# Predictions of a model fitted to DFT for real and hypothetical materials

At the ML-HSE06 level, Be₂O₈Te₃ (space group C2/c) shows a predicted band gap of 4.9 eV.

At the ML-HSE06 level, Sr2IrInC (space group Pcca) shows a predicted band gap of 0.0 eV.